* InGaAs (In fraction 0.4375)/GaSb on InP(001): ML-HSE06 + SOC (remark: this method failed a lab check) band offset CBM(GaSb) − CBM(In$_{0.4375}$Ga$_{0.5625}$As) 0.85 eV